Within ML-r2SCAN, ScNi2ZnGa2 (space group P-3m1) is found to have a resistivity times mean free path along best axis of 9.4 ×10⁻¹⁶ Ω m². Within ML-r2SCAN, Ca12Ga14Pd3Rh3 (space group I4/mmm) is found to have a resistivity times mean free path along best axis of 22.1 ×10⁻¹⁶ Ω m². Within ML-r2SCAN, In₂Sn₃Ge₃Pt₂₄ (space group P4/mmm, tetragonal) is found to have a resistivity times mean free path along best axis of 27.2 ×10⁻¹⁶ Ω m². Within ML-r2SCAN, AlZn₅Pt₆ (space group Immm, orthorhombic) is found to have a resistivity times mean free path along best axis of 8.1 ×10⁻¹⁶ Ω m². Within ML-r2SCAN, HgPt₉Ni₂ (space group P4/mmm, tetragonal) is found to have a resistivity times mean free path along best axis of 8.4 ×10⁻¹⁶ Ω m². Rh₃AgFe₄Ca₁₆ (space group P3m1, trigonal) was studied in ML-r2SCAN, where its resistivity times mean free path along best axis equals 39.0 ×10⁻¹⁶ Ω m². Within ML-r2SCAN, Ir₂Ga₃InZn₈ (space group Pmm2, orthorhombic) is found to have a resistivity times mean free path along best axis of 12.4 ×10⁻¹⁶ Ω m². Ca5LaSe6 (space group C2/m) was studied in ML-r2SCAN, where its resistivity times mean free path along best axis equals 36.2 ×10⁻¹⁶ Ω m².